formula	space group	system	method	result
monoclinic Ca$_2$Ir$_3$Al$_9$ intermetallic	C2/c	-	ML-DFT (r2SCAN)	E$_{coh}$ (SOC) 4.80 eV per atom
monoclinic Ni$_3$Au$_7$ intermetallic	C2/m	-	ML-DFT (r2SCAN)	Im(ε) at 633 nm 18.6
rhombohedral BaPdZn$_2$ intermetallic	R3m	-	ML-DFT (r2SCAN)	R$_{min}$ at the reflectivity dip 36.6 %
Li6Gd2UN6	P-31m	-	ML-DFT (r2SCAN)	maximum local moment m$_{max}$ 7.1 Bohr magnetons
La2Pd9Ga16	Immm	-	ML-DFT (r2SCAN)	R(633 nm) 60.7 %
W2GeP	P4mm	-	ML-DFT (r2SCAN)	stiffness matrix element C$_{33}$ 438 GPa
monoclinic KSbOSe	Cc	300 K	ML-r2SCAN+rVV10	cutoff frequency for 50% of the phonon heat transport 30.4 cm-1
monoclinic TaFe$_2$Tb$_2$ intermetallic	C2/m	-	ML-DFT (r2SCAN)	mass density 10.3 g/cc